README: all listed values are machine-learned estimates of what the stated method would give and should not be cited as calculations or measurements. Some random noise has been added.

For the binding energy (positive if they attract) (between neutral defects) for P on Si's site next to interstitial Ti in diamond cubic Si (Fd-3m), the ML-HSE06 value is 0.80 eV.
According to ML-HSE06, the binding energy (positive if they attract) (between neutral defects) for a pair made of F at the O position and Cl at the O position (FO–ClO) in quartz-type germanium oxide equals 0.50 eV.
According to ML-HSE06, the trapping energy (energy released when the neutral cluster binds one more neutral interstitial) for one S atom in an interstitial position held at a single N2V defect in germanium (Ge) equals about 4.14 eV.
For a defect pair of a Hf atom occupying a Ga lattice site and interstitial Li in InGaZnO₄ (P2/m, chemically ordered alloy), we find the ML-HSE06 complex binding energy (neutral pair from neutral constituents, energy released on pairing) to be about 0.38 eV.
